Machine-learning estimates, not calculations

With ML-HSE06, we obtain for one Na atom in an interstitial position directly beside S on the O sublattice in beta-Ga2O3 in C2/m (remark: shallow levels aren't counted) a transition level above valence band (+3/+1) of 1.29 eV. Calculations on the V_Al defect in the first coordination shell of Fe at a site normally held by Al in wurtzite AlN in P63mc with ML-HSE06 yield an energy gain upon Fe_Al(-1) + v_Al(-3) → Fe_Al–v_Al(-4) of -1.28 eV. Calculations on a Na atom occupying a W site beside Ba substituting for W in 2H-WSe2 with ML-estimated HSE06 (remark: shallow levels aren't counted) yield a -2/-3 level below the conduction band minimum of 0.17 eV. Calculations on Ag substituting for Zn in the first coordination shell of Re on the Zn sublattice in wurtzite ZnO with ML-estimated HSE06 (remark: shallow levels aren't counted) yield a ε(+1/0) referenced to the valence band edge of 2.37 eV. With surrogate HSE06, we obtain for the Zn_Si-Mn_i pair in silicon (remark: shallow levels aren't counted) a ε(0/-1) above the valence band maximum of 1.13 eV. With ML-r2SCAN, we obtain for vacancy-assisted Sr on Ge sites (with V_Ge) in charge state -6 in rutile GeO2 an energy barrier for diffusion (excluding formation) of 2.68 eV. With estimated r2SCAN, we obtain for interstitial indium diffusion in ZnTe in F-43m (zinc-blende, charge +3) a migration enthalpy of 1.21 eV. Calculations on Mg migration by the interstitial mechanism in SnO in P4/nmm (tetragonal, charge +2) with ML-r2SCAN yield a migration energy of 0.66 eV. With surrogate HSE06, we obtain for Mn substituting for Ga and an extra Cu atom between lattice sites on neighbouring sites in wurtzite GaN in P63mc a binding energy (positive if they attract) (between neutral defects) of 2.65 eV. Calculations on a complex of C at a Si site and an extra, interstitial Cr atom in β-Si3N4 with ML-estimated HSE06 (remark: shallow levels aren't counted) yield a ε(0/-1) − E_V of 3.31 eV. With surrogate HSE06, we obtain for the interstitial Co atom with charge +3 in MgO (rock-salt) a migration energy of 0.92 eV. With ML-predicted HSE06, we obtain for Se substituting for N immediately neighbouring one Li atom in an interstitial position in h-BN a Fermi-level-dependent binding energy at the conduction band's bottom of 1.68 eV.